{"compound": "ordered Mg₀.₅Cd₀.₅SnAs₂", "space_group": "I-4", "method": "ML-r²SCAN and r²SCAN+rVV10", "electronic permittivity": 11.7}
{"compound": "Pb₃SnGe₄Te₈", "space_group": "Cm", "method": "ML-r2SCAN", "electronic permittivity": 31.5}
{"compound": "ZrSi2S6", "space_group": "C2/c", "method": "ML-r2SCAN", "electronic permittivity": 5.93}
{"compound": "BaAcBS₄", "space_group": "P2₁/m", "method": "ML-r²SCAN+U+rVV10 and HSE06", "electronic permittivity": 5.13}
{"compound": "Gd₇GaO₁₂", "space_group": "I2₁2₁2₁", "method": "ML-r²SCAN and HSE06", "electronic permittivity": 3.73}
{"compound": "CdSc2Se4", "space_group": "Fd-3m", "method": "ML-r2SCAN", "electronic permittivity": 7.66}
{"compound": "Ag2SiTe3", "space_group": "Cc", "method": "ML-HSE06", "electronic permittivity": 9.3}
{"compound": "Mn₂Zn₂BiRuO₁₂", "space_group": "P4mm", "method": "ML-HSE06", "electronic permittivity": 7.37}
{"compound": "YLu₈TiIn₅O₂₃", "space_group": "P3", "method": "ML-r2SCAN", "electronic permittivity by r2SCAN": 4.30}
{"compound": "BaOs(PO₄)₂", "space_group": "C2/m", "method": "ML-HSE06, on the structure from r²SCAN", "electronic permittivity": 3.20}
{"compound": "Ge₂ON₂", "space_group": "Pmma", "method": "ML-r2SCAN", "electronic permittivity by r2SCAN": 3.93}
{"compound": "TlBaLaSi3O9", "space_group": "Cc", "method": "ML-HSE06", "electronic permittivity": 3.07}